| formula | space group | method | elastic constant C33 [GPa] |
|---|---|---|---|
| tetragonal Ir2 Mg3 Sn3 | I4/mmm, tetragonal | ML-r²SCAN | 131 |
| tetragonal potassium zinc fluoride | I4/mcm, tetragonal | ML-r2SCAN+U | 131 |
| monoclinic Ba4 Fe2 O11 S1 Sr2 | P2_1/c, monoclinic | ML-r²SCAN | 145 |
| GdPdCd | P-62m | ML-r²SCAN | 108 |
| orthorhombic Fe2 Ge1 Mg1 | Cmmm, orthorhombic | ML-r²SCAN | 185 |
| orthorhombic Ba1 In2 O4 | Imma, orthorhombic | ML-r²SCAN | 178 |
| monoclinic Sc9 Te22 | P2_1/m, monoclinic | ML-r2SCAN+U | 70 |
| trigonal ordered Cs0.5K0.5PbAs | P3m1, trigonal | ML-r2SCAN+rVV10 | 35 |